Estimates for ideal, clean interfaces

film of iron rhodium (100) on Cu<sub>6</sub>Sn<sub>5</sub>(100) by estimated r2SCAN+rVV10 → ideal work of separation (W<sub>sep</sub>) 2.98 J/m^2
film of tantalum ditelluride (20-1) on NbPd<sub>3</sub>(112) by estimated r2SCAN+rVV10 → ideal work of separation (W<sub>sep</sub>) 1.51 J/m^2
film of calcium oxide (100) on barium sulfide (100) by estimated r2SCAN+rVV10 → ideal work of separation (W<sub>sep</sub>) 0.45 J/m^2
film of dinickel silicide (101) on Cu<sub>3</sub>Sn(001) by estimated r2SCAN+rVV10 → ideal work of separation (W<sub>sep</sub>) 2.7 J/m^2
film of nickel monoboride (010) on LuRh<sub>2</sub>(100) by estimated r2SCAN+rVV10 → ideal work of separation (W<sub>sep</sub>) 3.33 J/m^2
calcium titanate (100)/titanium nitride (001) interface by estimated r2SCAN+rVV10 (remark: this method failed a lab check: a work of adhesion's change between two substrates) → separation work 1.35 J/m^2
lanthanum oxybromide (001)/CuAu(101) interface by estimated r2SCAN+rVV10 (remark: this method failed a lab check: a work of adhesion's change between two substrates) → separation work 0.41 J/m^2
P21/c Co2Al9(001) on Pm-3m BaZrO3(110) by estimated r2SCAN+rVV10 (remark: this method failed a lab check: work of separation) → ideal work of separation (W<sub>sep</sub>) 1.57 J/m^2
film of Co<sub>2</sub>MnGa(111) on Ba<sub>2</sub>Nb<sub>5</sub>O<sub>9</sub>(001) by estimated r2SCAN+rVV10 → ideal work of separation (W<sub>sep</sub>) 2.12 J/m^2
film of tetragonal yttrium disilicide (101) on dicobalt boride (101) by estimated r2SCAN+rVV10 → ideal work of separation (W<sub>sep</sub>) 4.27 J/m^2
Ti-terminated pentatitanium trisilicide (10−11)/bismuth(0001) interface by estimated r2SCAN+rVV10 (remark: this method has passed no lab check, and failed one on pairs that react) → separation work 1.65 J/m^2
film of LiGa(110) on tin(100) by estimated r2SCAN+rVV10 → ideal work of separation (W<sub>sep</sub>) 1.06 J/m^2
film of thallium(I) oxide (0001) on lanthanum fluoride selenide (10-10) by estimated r2SCAN+rVV10 → ideal work of separation (W<sub>sep</sub>) 0.28 J/m^2
P-3m1 MgI2(0001) on Fm-3m PbSe(111) by estimated r2SCAN+rVV10 → ideal work of separation (W<sub>sep</sub>) 0.2 J/m^2
P-6m2 MoC(11-20) on P6222 NbGe2(0001) by estimated r2SCAN+rVV10 → ideal work of separation (W<sub>sep</sub>) 3.77 J/m^2
corundum-structured indium oxide (01−12)/lead(111) interface by estimated r2SCAN+rVV10 (remark: this method failed a lab check: a work of adhesion's change between two substrates) → separation work 0.93 J/m^2